Wherever a method is named below, the value is a machine-learned estimate of what it would give, not a calculation or measurement. Some random noise has been added.

At the ML-HSE06 level, the complex binding energy (neutral defects, energy released on pairing) for the H$_{\mathrm{Ge}}$-Mg$_{\mathrm{Ge}}$ associate in diamond-cubic germanium is about 1.94 eV.
Estimated work of separation (relaxed separated slabs minus the joined interface, per unit area, with the impurity on its preferred side) for Ga(010) deposited over C at 10.8 atoms per nm² on NiSi₂(110) (remark: not checked against measurements) (ML-r2SCAN): 0.9 J/m².
If ML-r2SCAN+rVV10 is used for the interface between Ag(111) and baddeleyite-type ZrO₂(1̄11) containing 3.0e14 atoms/cm² of Cl (remark: this method failed a lab check: a work of adhesion's change between two substrates), the resulting relaxed work of separation is 0.5 J/m².
The binding energy (positive if they attract) (between neutral defects) for Ca on Ge's site next to interstitial Ta in diamond-cubic Ge (Fd-3m), according to ML-HSE06, is 2.1 eV.
Within ML-HSE06, the binding energy (positive = bound) for neutral defects for H on As's site next to interstitial Zr in cubic BAs (F-43m) comes to 4.4 eV.
Using ML-r2SCAN, we find that the segregation energy (dopant energy at the best interface site minus that inside the semiconductor) for an extra W atom between lattice sites where RhSi (FeSi type) meets SiGe(001) (remark: an idealized interface) is -2.2 eV.
Within the ML-HSE06 approximation, the binding energy Eb for neutral defects (> 0 is attractive) for Ti_Ge-Re_Ge in Ge takes the value about 0.9 eV.
At the ML-r2SCAN+rVV10 level, the interfacial work of separation (both surfaces relaxed, impurity retained by the one that binds it more strongly) for a film of W(110) on MoSi₂(101) with a sheet density of 6.2e14 B atoms per cm² at the interface (remark: this method has passed no lab check, and failed one on pairs that react) is 4.47 J/m².
The complex binding energy (neutral defects, energy cost of separating the pair) obtained with ML-HSE06 for Mn in an interstitial position next to Cr in an interstitial position in zircon-type ZrSiO4 is 0.49 eV.
Checked the ML-HSE06 trapping energy (energy released when the neutral cluster binds one more neutral interstitial) for Ni at an interstitial site bound to the PV cluster in Si and got 3.91 eV.
Question: For a single vanadium interstitial at the boundary between Ge(110) and a film of MoSi₂ (MoSi2 type) (remark: an idealized interface), what is the solute segregation energy (energy with the dopant at its preferred interface site less that with it in the semiconductor) in ML-r2SCAN? Answer: about -2.2 eV.
For S at a site normally held by Ge placed at the Zr₅Ge₃-on-Ge(111) interface (remark: an idealized interface), we find the ML-r2SCAN dopant segregation energy (positive if the dopant prefers the semiconductor interior to every interface site) to be about -3.28 eV.
The ML-HSE06 functional places the total association energy (energy released when the vacancy and all dopants come together, all species neutral) for a vacancy with two Sn and one As on neighbouring lattice sites in germanium at about 3.1 eV.
